Rough figures, taken from calculations and perturbed at random.

If you need the impurity segregation energy (interface minus bulk Si0.5Ge0.5) for B_Ge or B_Si at the Si0.5Ge0.5/Si(111) interface (2D concentration of 1.95×10¹⁴ atoms per cm²) (remark: the alloy is an ordered stand-in), approximate HSE06 gives about 0.14 eV.
Property: barrier height for holes going from InSe to SrFI; system: SrFI on InSe (remark: this method failed a lab check: barrier for holes); approximate r²SCAN+rVV10 with HSE06 band edges value: about 0.80 eV.
The table lists the approximate r2SCAN energy change on moving the impurity from bulk silicon to the interface for Bi in place of Ge or Si at the interface of Si0.5Ge0.5 on Si(111) (1.95×10¹⁴ per cm²) (remark: the alloy is an ordered stand-in) as -0.01 eV.
With the approximate PBE0 functional, the charge-state transition level (1−/0) referenced to the VBM for Lu_{Hf}-Zr_{Hf} in monoclinic HfO2 (#14) works out to 0.97 eV.
At the approximate r2SCAN level, the minimum segregation energy for I solute in Ru at 450 K is -1.4 eV.
If approximate r²SCAN+rVV10 with HSE06 band edges is used for monoclinic NdS2(100) covered by tetragonal BaTe3(001) (remark: 4f levels left out), the resulting barrier height for holes going from BaTe3 to NdS2 is -0.51 eV.
Question: For PbI2 on PtO2, what is the barrier height for electrons going from PtO2 to PbI2 in approximate r²SCAN+rVV10 with HSE06 band edges? Answer: about 0.4 eV.
The approximate r2SCAN Em along [0 0 1] for Zr_{i} migration in orthorhombic N2OSi2 (#36, q = +2, unpaired electrons: 2) is about 1.2 eV.
Within approximate r²SCAN (VASP, relaxed), the ΔSBH for electrons for the P dopant occupying Si site 1 in layer 3 of an amorphous Ti0.50(Si,Ge)0.50 contact to Si0.5Ge0.5 (2 Ge and 2 Si nearest neighbors, sample 1) comes to about -0.61 eV.
Turning to a film of GdSi2 on Si(100), with B segregation (remark: this method failed its lab check; 4f levels left out), the approximate r²SCAN with HSE06 band edges n-type barrier height amounts to 0.1 eV.
Applied to the boron impurity occupying silicon site 2 in plane 2, surrounded by 4 Si, at an amorphous Ti0.50Si0.50 contact on silicon (sample 10), approximate HSE06 + SOC gives the impurity segregation energy from the bulk as -0.6 eV.
For the unrelaxed W_sep of a-Al2O3 with a crystalline IrRu overlayer, interfacial oxygen 4.5 nm⁻² (remark: a learned potential made the glass), approximate r2SCAN yields 2.02 J/m^2.
Method: approximate HSE06 + SOC; property: impurity segregation energy from the bulk; structure: the P dopant occupying the Ge position surrounded by 4 Ti and 2 Si within amorphous Ti0.33(Si,Ge)0.67 in contact with Si0.5Ge0.5 (site 3 of sample 3); value: -1.34 eV.
Note that the approximate r²SCAN+rVV10 with HSE06 band edges p-type barrier height for tetragonal InGaP2(100) [zincblende (110)] covered by cubic TbTe(100) (remark: this method failed a lab check: a barrier's change between two metals on one substrate; 4f levels left out) is about 1.3 eV.
The approximate r²SCAN (Ansatz, on VASP's structure) result for the impurity segregation energy from the bulk of the B-doped a-Ti0.50Si0.50/Si contact (sample 3, dopant on Si site 2 in the film, coordination 4 Ti + 4 Si) is about -0.3 eV.
